Surrogate-model predictions

formula & space group & case & method & remark & result \\
\hline
θ-Al2O3 & - & Al-site Ni with an adjacent Al vacancy in charge state -2 & estimated r2SCAN & - & migration barrier 2.88 eV \\
zinc-blende ZnTe & - & Si on Zn's site next to Si on Zn's site & estimated HSE06 & - & equilibrium binding energy at the conduction band's bottom 0.44 eV \\
β-Si3N4 & - & Ge on Si's site next to interstitial Na & surrogate HSE06 & - & binding energy (Fermi level at mid-gap) 0.1 eV \\
tetragonal SrTiO3 & I4/mcm & Nb on Sr's site next to interstitial vanadium (V, which isn't a vacancy) & surrogate HSE06 & - & complex binding energy (energy cost of separating the pair) for ($\mathrm{Nb_{Sr}}$-$\mathrm{vanadium_{i}}$)$^{4+}$ from $\mathrm{Nb_{Sr}}^{2+}$ + $\mathrm{vanadium_{i}}^{2+}$ 0.31 eV \\
ZrO2 & P21/c & interstitial nitrogen diffusion, monoclinic, charge -1 & ML-r2SCAN & - & migration barrier 2.01 eV \\
B4 ZnO & - & nearest-neighbor pair of a Ti atom occupying a Zn site and C substituting for O & ML-HSE06 & shallow levels aren't counted & +4/+2 ionization level above the VBM 0 eV \\
MgO & - & Na(i) with charge +1, rock-salt & ML-estimated r2SCAN & - & hopping barrier for long-range diffusion 1.02 eV \\
β-Ga2O3 & - & F_i defect as a nearest neighbour of the Zr_Ga substitutional defect & ML-predicted HSE06 & - & binding energy for all-neutral constituents 3.81 eV \\
wurtzite GaN & - & Ni interstitial adjacent to As substituting for N & ML-predicted HSE06 & - & energy released by the reaction As_N(0) + Ni_i(+1) → As_N–Ni_i(+1) 0.31 eV \\
HfZrO4 & Pc & Sc at a site normally held by Hf and an extra Co atom between lattice sites side by side, an ordered alloy & ML-estimated HSE06 & - & complex binding energy for total charge -1 0.22 eV \\
rutile GeO2 & - & C occupying one O site adjacent to Co at an interstitial site & surrogate HSE06 & - & energy released by the reaction C_O(+4) + Co_i(+2) → C_O–Co_i(+6) -1.74 eV \\
molybdenite (MoS2) & P63/mmc & Al on Mo's site next to Cl on S's site & ML-HSE06 & - & binding energy (positive if they attract) (Al_Mo(-1) + Cl_S(+1) → Al_Mo–Cl_S(0)) 1.02 eV \\
rhombohedral LaAlO3 & R-3c & nearest-neighbour pair of N on the O sublattice and a single Mo atom replacing Al & estimated HSE06 & - & complex binding energy, Mo_Al(+3) + N_O(+3) → Mo_Al–N_O(+6) -1.35 eV \\
C & Fd-3m & O on C's site next to interstitial vanadium (V, which isn't a vacancy) & estimated HSE06 hybrid DFT & - & binding energy (positive if they attract) (between neutral defects) 5.27 eV \\
cubic GaAs & - & Na on Ga's site next to S on As's site & surrogate HSE06 & shallow levels aren't counted & 0/-1 thermodynamic level below the CBM 1.28 eV \\
quartz (SiO2) & P3221 & vacancy of O next to interstitial Cu & estimated HSE06 & - & complex binding energy with E_F at the valence band's top -2.41 eV \\
Si & - & interstitial Cr in the +2 charge state, diamond-cubic & ML-predicted r2SCAN & - & migration barrier 0.92 eV \\
Ge-I & - & interstitial N atom and Bi at a site normally held by Ge on neighbouring sites & ML-estimated HSE06 & shallow levels aren't counted & thermodynamic +1/0 level above the valence band 0.15 eV \\
4H-SiC & - & nearest-neighbour pair of the Te-on-Si substitution and the O_i defect & ML-predicted HSE06 & - & binding energy associated with Te_Si(0) + O_i(0) → Te_Si–O_i(0) 1.9 eV \\
zinc-blende CdTe & - & Mn_Cd with a neighbouring V_Cd, q = -1 & ML-predicted HSE06 & - & migration barrier 1.3 eV \\
In0.5Ga0.5As, with In and Ga in alternate (001) planes (the real alloy is mostly random) & - & Al_Ga-N_i pair & surrogate HSE06 & - & association energy for Al_Ga(0) + N_i(+1) → Al_Ga–N_i(+1) 0.34 eV \\
cubic InP & F-43m & W_In substitutional defect with Se substituting for P as its nearest neighbour & estimated HSE06 & shallow levels aren't counted & +2/+1 charge-state transition energy above the VBM 0.88 eV \\
HfO2 & Pca21 & N on O's site next to interstitial Na & ML-estimated HSE06 & shallow levels aren't counted & transition level below conduction band (0/-2) 0.31 eV \\
rutile SnO2 & - & first-neighbour pair formed by an interstitial H atom and one B atom in place of a host Sn atom & estimated HSE06 & shallow levels aren't counted & transition level below conduction band (+1/0) 2.38 eV \\
w-AlN & - & first-neighbour pair formed by one Be atom in place of a host Al atom and one Nb atom in place of a host Al atom & ML-estimated HSE06 & - & energy released by the reaction Be_Al(-1) + Nb_Al(+2) → Be_Al–Nb_Al(+1) 1.25 eV \\
zinc-blende GaSb & F-43m & complex of S at a site normally held by Sb and substitutional Mg on the Ga site at nearest-neighbour separation & surrogate HSE06 & - & binding energy with the Fermi level at the conduction band's bottom 0.85 eV \\
zinc-blende GaP & - & Cl substituting for P paired with Na at a Ga site & ML-estimated HSE06 & - & binding energy of the neutral pair 4.57 eV \\
c-In2O3 & - & Be_In-Cl_O pair & ML-estimated HSE06 & - & neutral complex dissociation energy 2.83 eV \\
litharge-type SnO & - & interstitial Fe [+3] & ML-estimated r2SCAN & - & energy barrier for diffusion (excluding formation) 0.72 eV \\
InGaZnO4 & P2/m & P_In-Sn_In pair, an ordered alloy & estimated HSE06 & shallow levels aren't counted & transition level above valence band (+3/+1) 2.5 eV \\
h-BN & - & In_B-Fe_i pair & ML-predicted HSE06 & shallow levels aren't counted & transition level above valence band (+1/0) 2.84 eV \\
CaF2 & - & mobile interstitial S in the -2 charge state, fluorite-type & ML-estimated r2SCAN & - & migration energy 1.59 eV \\